Approximate values from a learned model for real and hypothetical materials (not first-principles results)

We ran ML-DFT (r2SCAN) on the zinc–tin anti-site defect pair in La1 Sn1 Zn1 (space group I4$_{1}$md) (charge: 0) and found that its formation energy of a close antisite pair is 0.40 eV. We ran ML-DFT (r2SCAN) on the a-Al$_{2}$O$_{3}$–crystalline Nb$_{3}$YC$_{4}$ interface, interfacial oxygen 7 nm⁻² (remark: a learned potential made the glass) and found that its W$_{sep}$ (unrelaxed) is 2.08 J/m^2. We ran ML-DFT (r2SCAN) on the (31-1) surface plane of Ir1 Ru5 (space group Cm) and found that its E$_{vac}$ − E$_{F}$ is 4.99 eV. We ran ML-r2SCAN+rVV10 on amorphous Zn67Ga21W12 oxide (remark: a learned potential made the glass) and found that its formation energy is -1.80 eV per atom. When the AlP/InAs$_{0.875}$P$_{0.125}$ heterojunction on a (110) InP substrate is calculated with ML-HSE06 + spin-orbit coupling (remark: this method failed a lab check), the VBO (AlP relative to InAs$_{0.875}$P$_{0.125}$) is -0.77 eV. When ErMn6Sn6 (space group P6/mmm) is calculated with ML-DFT (r2SCAN), the rigidity modulus is 50 GPa. We ran ML-DFT (r2SCAN) on SrMgGe2O6 (space group C2/c) and found that its average electron effective mass is 0.41 m0. When Bi1 Cs5 Hf1 O3 (space group P2$_{1}$/m) is calculated with ML-GW (G₀W₀@HSE06), the estimated electronic band gap is 2.21 eV. We ran ML-r2SCAN+rVV10 on La$_{0.46}$Zr$_{0.38}$Ta$_{0.16}$O$_{1.85}$ glass (remark: a learned potential made the glass) and found that its formation energy is -3.64 eV per atom. We ran ML-HSE06+D3 on Ag20 H18 N4 O2 (space group P-1) and found that its formation enthalpy is -0.03 eV per atom. We ran ML-r2SCAN+rVV10 with HSE06 band edges on orthorhombic Na$_{2}$S$_{5}$ (110) on top of M'-GdTaO$_{4}$ (001) (remark: 4f levels left out) and found that its VBO (Na$_{2}$S$_{5}$ relative to GdTaO$_{4}$) is 2.54 eV. We ran ML-r2SCAN+D3 on Te$_{0.59}$Se$_{0.23}$Ga$_{0.09}$Sb$_{0.09}$ glass (remark: a learned potential made the glass) and found that its formation energy is -0.07 eV per atom.